Rough figures, taken from calculations and perturbed at random

approximate HSE06 predicts that substitutional Zn on the Ga sublattice next to a H_i interstitial in wurtzite GaN has a binding energy (positive if they attract) (Zn_Ga(-1) + H_i(+1) → Zn_Ga–H_i(0)) of 1.39 eV.

approximate HSE06 predicts that a nearest-neighbor pair of a vacant P site and Zn replacing a Ga atom in zinc-blende GaP (F-43m) (remark: v_P can rearrange into a lower defect) has a fixed-charge binding energy for Zn_Ga(-1) + v_P(+3) → Zn_Ga–v_P(+2) of 1.47 eV.

approximate HSE06 gives a Ca_Al substitution next to S in place of one N atom in wurtzite AlN (P63mc) a pair binding energy (Ca_Al(0) + S_N(+1) → Ca_Al–S_N(+1)) of 0.14 eV.

approximate r2SCAN predicts that interstitial Ga atoms [+3] in Al2O3 (R-3c) (corundum) has a long-range migration barrier (in all three dimensions) of 3.04 eV.

approximate HSE06 predicts that Al on Si's site next to a vacancy of N in Si2N2O (Cmc21) (remark: Al_Si–v_N can rearrange into a lower defect) has a location of ε(0/-1) above the valence band edge of 4.65 eV.

approximate HSE06 predicts that Be on Si's site next to Mg on Si's site in 4H-SiC has a binding energy (positive if they attract) (Be_Si(-2) + Mg_Si(-1) → Be_Si–Mg_Si(-3)) of -0.29 eV.

approximate HSE06 predicts that F in place of one O atom paired with Zn at an In site in bixbyite In2O3 (Ia-3) has a binding energy of the neutral pair of 2.41 eV.

approximate r2SCAN gives the -2 state of In_C with a neighbouring V_C in C (diamond-cubic, unpaired electrons: 1) (remark: r2SCAN's barrier changed by -0.86 eV from the smaller supercell to the larger, so it may not be converged in the cell's size) a migration barrier (in all three dimensions) of 10.01 eV.

approximate HSE06 gives the N_O-N_O complex in hexagonal La2O3 (remark: a level of N_O–N_O may be missing) a binding energy in the neutral charge state of 0.88 eV.

approximate HSE06 gives migration of interstitial beryllium in LaAlO3 (R-3c) (rhombohedral, charge +2) an activation energy for migration (in all three dimensions) of 0.96 eV.

approximate HSE06 gives P on Si's site next to Y on Zr's site in zircon, ZrSiO4 a transition level below conduction band (0/-2) of 0.82 eV.

approximate HSE06 predicts that carbon on the silicon site paired with phosphorus substituting for germanium in zinc-blende SiGe (an ordered alloy) (remark: C_Si–P_Ge(+1) can rearrange into a lower defect; C_Si–P_Ge(0) can rearrange into a lower defect) has a CBM-referenced depth of ε(+1/0) of 1.38 eV.